Surrogate-model predictions

| compound | theory | remark | ideal work of separation [J/m^2] |
|---|---|---|---|
| Ni(001) deposited on LaGaO3(100) (orthorhombic perovskite type) | surrogate r2SCAN+rVV10 | this method failed a lab check: a work of adhesion's change between two substrates | 1.78 |
| PbI2(0001) [P63mc] covered by CaCl2(110) [Pnnm] | surrogate r2SCAN+rVV10 | - | 0.14 |
| Fd-3m Bi2Ir2O7(100) on Fm-3m NbN(100) | surrogate r2SCAN+rVV10 | - | 2.59 |
| Ag(111) on Mo2C(111) (ζ-Fe2N structure) | surrogate r2SCAN+rVV10 | this method has passed no lab check, and failed one on pairs that react | 2.33 |